an ML model of a dielectric-dependent hybrid+SOC predicts that the SrHfO₃/KTaO₃ interface (substrate: SrZr₀.₇₅Sn₀.₂₅O₃(001)) (remark: this method failed a lab check) has a CBO (KTaO₃ relative to SrHfO₃) of -2.35 eV.